crystal, space group, system, method, remark, result
rhombohedral BaLi2In4Pd5, R3c, -, ML-DFT-r2SCAN, -, maximum plasma frequency 4.44 eV
hexagonal Zr4InAlSe2, P-6m2, -, ML-DFT-r2SCAN, -, solar absorptivity of the opaque material 46.5 %
trigonal K2Ga2Sb2O7, P-3m1, -, ML-r2SCAN shifted to the HSE06 gap, -, η_max of an ideal 0.5 μm thick solar cell (direct transitions only) 0.0 %
monoclinic LiGaI4, P21/c, -, ML-r2SCAN and r2SCAN+rVV10, -, highest longitudinal-optic (LO) polar mode frequency 277 1/cm
Pd(111)/TaN-terminated ε-Fe2N-structured Ta2N(10−11), -, -, ML-r2SCAN+rVV10, this method failed a lab check, Young's contact angle 28 degrees
NaGaSeS, Cc, at 300 K, ML-DFT-r2SCAN, -, lattice thermal conductivity along the c axis 1.88 W m⁻¹ K⁻¹
tetragonal Ag2BeSiO4, I-4, at a temperature of 300 K, ML-r2SCAN+rVV10, -, heat-capacity-weighted anharmonic phonon linewidth as a percentage of frequency 3.84
orthorhombic Y4AgGa3, Imma, -, ML-DFT-r2SCAN, -, imaginary permittivity ε″ at 633 nm 22.9
CsSb(AsO4)2, R-3, -, ML-r2SCAN with spin–orbit coupling, -, valence-band spin splitting 0.00 meV
beta-AgAlO2, -, at a temperature of 300 K, ML-DFT-r2SCAN, -, lattice thermal conductivity along the c axis 1.53 W m⁻¹ K⁻¹
Ca2RuP4, Pbca, -, ML-r2SCAN shifted to the HSE06 gap, -, RI at 589 nm 4.05
CrRh6Cu, P4/mmm, -, ML-DFT-r2SCAN, -, degree of spin polarisation at the Fermi energy 9 %